Estimates, from a fitted model

Columns: ML-estimated C11 [GPa]; ML-estimated incompressibility [GPa]
BaF3K is 77 40.1
Ce2SbBr3 is 71 36.5
Al2Na4O5 is 120 71
Ge3O is 110 54
AlIn is 74 54
Mn3Al2(GeO4)3 is 290 172
AgCr0.5La0.5O2 is 170 117
Ca9InN4P3 is 130 67
Tb0.72Eu1.28Ti2O7 is 320 196
MnFe3 is 190 141
Ni3Si3Te12Y2 is 69 34.6
BaCdSn is 77 33.9
DyMo15W3 is 390 251
Cu0.98B0.02 is 180 145
Na0.3Ag0.7I is 23 16.2
Ge0.721Mn0.309O [Fm-3m] is 110 65
SeF6 is 9 6.9
K3Rh2F9 is 74 39.4
Ca0.94Zn0.06O is 220 114
CsAg0.9Pd0.1 is 17 8.9
V3.2Ru9.8 is 390 265
Mg0.97Mn0.03O2H2 [P-3m1] is 160 41.3
Al14As8BiSb7 is 100 65
Ce0.27Y0.73 is 56 35.1